Surrogate-model predictions

Fm-3m ThGe(100) on Im-3m Fe(110); ML-r2SCAN+rVV10; work of separation 3.12 J/m²
Pm(0001) [P6_3/mmc] on Ag(110) [Fm-3m]; ML-r2SCAN+rVV10; work of separation 2.3 J/m²